Estimates, from a fitted model

ML-estimated C12 [GPa]
BiMoO4 = 50.0
NaGdBi4Pd2O10 = 57
Re0.49Pt0.51 = 197
LuB2Pt2C = 191
YFe (Pm-3m) = 46.9
Mn2GeH8 = 17.6
Cd2Sn = 36.7
K2GeN2 = 27.1